Estimates, from a fitted model

Columns: ML-estimated transverse sound speed [km s⁻¹]; ML-estimated formation enthalpy [eV/atom]; ML-estimated θ_D [K]; ML-estimated thermal expansion coefficient α [10⁻⁶/K]
Zn5GaAlTe8: 1.99, -0.57, 220, 8.9
Ba6SrTiGa2N8: 2.39, -0.97, 280, 13.1
TiFe9PPt3Rh: 2.59, -0.31, 330, 10.8
ZrEu6Ge4: 2.11, -0.81, 210, 15.6
Ag0.08Na0.92F: 2.90, -2.79, 440, 32.0
LaRhIn: 1.83, -0.73, 210, 13.5
SrCo1.34Ni0.66As2 (I4/mmm): 2.32, -0.65, 250, 15.0
La2CuSe4: 2.15, -1.75, 240, 13.1